* Fm3̄m Ar(100)/Cmcm AgCuS(010) interface: ML-r2SCAN+rVV10 with HSE06 band edges CBM of Ar relative to AgCuS 4.07 eV
* F4̄3m GaP(110)/Fd3̄m ZnAl₂O₄(110) interface: ML-r2SCAN+rVV10 with HSE06 band edges CBM of GaP relative to ZnAl₂O₄ -0.95 eV
* I4₁/a ZrGeO₄(001)/Pbcn Rh₂Se₃(100) interface: ML-r2SCAN+rVV10 with HSE06 band edges CBM of ZrGeO₄ relative to Rh₂Se₃ 1.61 eV
* Ia3̄d Y₃Al₅O₁₂(110)/P6₃mc BeO(0001)A interface: ML-r2SCAN+rVV10 with HSE06 band edges CBM of Y₃Al₅O₁₂ relative to BeO -2.73 eV